Within ML-r2SCAN+rVV10, W(110) on MgF2(100) (rutile structure) (remark: this method failed a lab check) is found to have an ideal work of separation (W_sep) of 0.60 J/m2.
Within ML-r2SCAN with HSE06 band edges, NbIr3 on Ge(110) (remark: this method failed a lab check) is found to have a φ_Bn of 0.52 eV.